Estimated by a model fitted to DFT

- Fd-3m TiW(110) [bcc (110)] on Fm-3m Rh2P(110): ML-predicted r2SCAN+rVV10 work of separation 4.58 J/m²